Mg8In4GaB3O20(0001) (P3)
functional: an ML model of the study of adsorption in HSE06 (starting from r2SCAN's structures)
adsorption energy of F by HSE06: 1.26 eV

CsAlCoPO6 (P-1)
functional: ML-r2SCAN+U
predicted band gap: 2.41 eV

Fm-3m Au(111) on Fm-3m CoO(100)
functional: ML-r2SCAN+rVV10 with HSE06 band edges
remark: this method failed a lab check
electron barrier: 2.31 eV

amorphous Ge44Si18Se34S4
functional: ML-r2SCAN+rVV10
remark: a learned potential made the glass
formation energy: -0.08 eV/atom

CaAl4ON4(010) (Imm2), from the bulk band edges
functional: ML-HSE06
ionization energy: 5.75 eV

CsKRbNaH4 (P21)
functional: ML-r²SCAN
shear modulus: 7.5 GPa

Ta12Sn3PbW8 (P6mm)
functional: ML-r²SCAN
shear modulus: 81 GPa

Rb2Ca3CrTe4O18 (P4mm)
functional: ML-r²SCAN
electronic permittivity: 3.99